Estimates, from a fitted model

For each compound: ML-estimated bulk modulus K [GPa]; ML-estimated enthalpy of formation from the elements [eV/atom]
Pd31Ge12: 170 -0.50
Cs3O4P (space group Pnma): 31.3 -2.5
Rh<sub>2</sub>V: 236 -0.32
LaRu<sub>4</sub>Sb<sub>11.4</sub>In<sub>0.6</sub>: 98 -0.35
YH1.63I0.25: 61 -0.9
Br<sub>2</sub>NiO<sub>6</sub>: 32.0 -0.25
Cs<sub>3</sub>PS<sub>4</sub>: 16.1 -1.3
RbNa2Y17: 29.9 -0.01
CaO<sub>6</sub>Rb<sub>2</sub>Se<sub>2</sub>: 36.9 -1.9
tetragonal Cl<sub>4</sub>LiSc (space group I4<sub>1</sub>/a): 20.8 -2.3
As<sub>12</sub>LaPd<sub>4</sub>: 103 -0.43
rhombohedral LiO<sub>12</sub>P<sub>3</sub>Si<sub>2</sub> (space group R-3c): 91 -2.7
As<sub>6</sub>O<sub>17</sub>Sr<sub>2</sub>: 84 -1.9
CdS<sub>4</sub>Si: 36.3 -0.66
YSe6: 24.0 -0.70
V<sub>0.05</sub>Mn<sub>0.95</sub>: 134 -0.08